Estimates for ideal, clean interfaces

C2/c BiVO4 (010)/R-3m B6O (01-12) interface by surrogate r2SCAN+rVV10 -> work of separation W_sep 3.24 J/m2